Rough figures, taken from calculations and perturbed at random

| formula | space group | system | method | remark | result |
|---|---|---|---|---|---|
| hexagonal BN | - | B on the N site adjacent to B on the N site | approximate hybrid DFT (HSE06) | - | trap level E<sub>t</sub> − E<sub>v</sub> (0/+1) 0.74 eV |
| rutile TiO2 | P42/mnm | Ga on Ti's site next to a vacancy of O | approximate hybrid DFT (HSE06) | sensitive to the host's soft mode | E<sub>b</sub> (energy cost of separating the pair) for neutral pair from neutral constituents 3.03 eV |
| HfZrO4 | Pc | N on O's site next to N on O's site, an ordered alloy | approximate hybrid DFT (HSE06) | - | trap level E<sub>t</sub> − E<sub>v</sub> (+1/+2) 2.38 eV |
| 4H-CSi | - | F-on-C substitution adjacent to Si on the C site | approximate hybrid DFT (HSE06) | - | trap depth E<sub>c</sub> − E<sub>t</sub> (0/+1) 0.46 eV |
| AlN | - | Si-on-Al substitution adjacent to a N-site vacancy | approximate hybrid DFT (HSE06) | Si_Al–v_N(-4) may not be converged | trap depth E<sub>c</sub> − E<sub>t</sub> (−4/−3) 0.11 eV |
| GaAs | F-43m | Al migration by the interstitial mechanism, zinc-blende, charge +3 | approximate hybrid DFT (HSE06) | - | migration barrier for 3D percolation 0.79 eV |
| monoclinic HfO<sub>2</sub> | - | N-on-O substitution adjacent to H in an interstitial position | approximate hybrid DFT (HSE06) | - | E<sub>b</sub> (energy cost of separating the pair) for neutral pair from neutral constituents 4.7 eV |
| beta-Ga2O3 | C2/m | Be on Ga's site next to F on O's site | approximate hybrid DFT (HSE06) | - | E<sub>b</sub> (energy cost of separating the pair) for Be<sub>Ga</sub> (q = -1) + F<sub>O</sub> (q = +1) → (Be<sub>Ga</sub>-F<sub>O</sub>) (q = 0) 1.65 eV |